| crystal | space group | case | functional | remark | result |
|---|---|---|---|---|---|
| ScInO$_3$ | Ibca, #73 | - | ML-r2SCAN | - | bulk modulus 172 GPa |
| InPS$_4$ | I$\bar{4}$, #82 | $\mathrm{Ca_{In}}$, under the most favorable growth conditions for the defect | ML-r2SCAN with HSE06 band edges | further charges may be stable | formation energy with the Fermi level at midgap 0.7 eV |
| MoTe2 | P63/mmc | N on Te's site | ML-r2SCAN+rVV10 with HSE06 band edges | further charges may be stable | trap level E$_t$ − E$_v$ (-/0) 0.5 eV |
| Y$_2$AuZn$_7$ | P$\bar{4}$m2, #115 | - | ML-r2SCAN | - | modulus of rigidity 24 GPa |
| amorphous tin-antimony-tellurium (12 at.% Sn, 32 at.% Sb and 56 at.% Te) | - | - | ML-r2SCAN+rVV10 | a learned potential made the glass | material density 5.9 g cm⁻³ |
| a-La$_{35.2}$Al$_{8.2}$O$_{39.6}$N$_{17}$ | - | - | ML-r2SCAN | a learned potential made the glass | total dielectric constant (electronic + ionic) 26 |
| a-Ti$_{19.8}$Al$_{16.2}$O$_{64}$ | - | - | ML-r2SCAN with HSE06's shift | a learned potential made the glass; this method failed a lab check | predicted E$_g$ (Tauc) 4.2 eV |
| I4/mmm TiGa3(001) on P-4m2 Si3Ge(110) [diamond structure (100)] | - | - | ML-r2SCAN+rVV10 | this method failed a lab check | separation work 2.5 J m-2 |
| Mg$_2$Cd$_2$Te$_3$Se | C2, #5 | $\mathrm{Li_{Cd}}$, under the most favorable growth conditions for the defect | ML-r2SCAN+rVV10 with HSE06 band edges | further charges may be stable | formation energy with the Fermi level at midgap 0.3 eV |
| ZrTiCo$_4$ (331) surface | F$\bar{4}$3m, #216 | - | ML-r2SCAN | - | surface energy σ 2.5 J m-2 |
| In0.25Ga0.75Sb/Al0.5625Ga0.4375Sb on GaAs(001) | - | - | ML-HSE06 with spin–orbit coupling | this method failed a lab check | hole barrier from In$_{0.25}$Ga$_{0.75}$Sb into Al$_{0.5625}$Ga$_{0.4375}$Sb 0.4 eV |
| Si2Pb6O13 | Pnnn | N on O's site | ML-r2SCAN with HSE06 band edges | further charges may be stable | trap level E$_t$ − E$_v$ (-/0) 1.1 eV |